Estimated by a model fitted to DFT

- alpha-quartz silicon dioxide, S_O-Na_Si complex: ML-estimated HSE06 association energy ((Na_Si-S_O)⁺¹ from Na_Si⁰ + S_O⁺¹, energy released on pairing) 6.14 eV
- hafnium dioxide (HfO₂) (Pca2₁), Te_O-Br_O complex: surrogate HSE06 (remark: shallow levels aren't counted) (-1/-3) transition level above the valence band 5.72 eV